Machine-learning estimates, not calculations

ZnGa2O4(100) (Fd-3m)/LiCoO2(10-14) (R-3m) by ML-estimated r2SCAN+rVV10 => separation work 1.8 J/m²
TaN(100) [Fm-3m]/Y<sub>2</sub>Ti<sub>2</sub>O<sub>7</sub>(100) [Fd-3m] by ML-estimated r2SCAN+rVV10 (remark: this method failed a lab check: work of separation) => separation work 1.7 J/m²
BaZnF<sub>4</sub>(010) [Cmc2<sub>1</sub>]/MgGeAs<sub>2</sub>(110) [I-42d] by ML-estimated r2SCAN+rVV10 => separation work 0.7 J/m²
NiAs(10-10) [P6<sub>3</sub>/mmc]/Co<sub>2</sub>MnSn(110) [Fm-3m] by ML-estimated r2SCAN+rVV10 => separation work 2.3 J/m²
La(111) on B-ended TiB2(0001) (aluminium diboride structure) by ML-estimated r2SCAN+rVV10 (remark: this method has passed no lab check, and failed one on pairs that react) => ideal work of separation (W<sub>sep</sub>) 4.5 J/m²
ZrSe<sub>2</sub>(0001) [P-3m1]/CdO(100) [Fm-3m] by ML-estimated r2SCAN+rVV10 => separation work 0.5 J/m²
W(110) [Im-3m]/Ni<sub>2</sub>Si(100) [Pnma] by ML-estimated r2SCAN+rVV10 => separation work 4.8 J/m²
AgScSe<sub>2</sub>(0001) [P-3m1]/Ag<sub>2</sub>ZnSiS<sub>4</sub>(010) [Pc] by ML-estimated r2SCAN+rVV10 => separation work 0.9 J/m²